Machine-learning estimates, not calculations

Ge on Si's site next to P on Si's site in β-Si3N4 (space group P63/m) was studied in ML-HSE06, where its binding energy of the complex for EF at the VBM (positive = bound) equals 0.05 eV. Within ML-predicted HSE06, a nearest-neighbor Be_Al–Ca_Al pair in θ-alumina is found to have a binding energy of the complex for neutral defects (positive = bound) of 1 eV.